## triclinic Au3In5NiO10 (space group #1)
ML-r²SCAN+U results
remark: without LO-TO splitting
maximum zone-center phonon frequency (no LO-TO splitting): 655 cm-1

## Na2U3Tl4Te9 (space group P2/m)
ML-r²SCAN+rVV10 results
remark: without LO-TO splitting
maximum zone-center phonon frequency (no LO-TO splitting): 170 cm-1

## monoclinic Ag2S3Si (space group #14)
ML-r2SCAN results
remark: without LO-TO splitting
maximum zone-center phonon frequency (no LO-TO splitting): 586 cm-1

## chervetite (O7Pb2V2)
ML-r²SCAN+U results
remark: without LO-TO splitting
maximum zone-center phonon frequency (no LO-TO splitting): 959 cm-1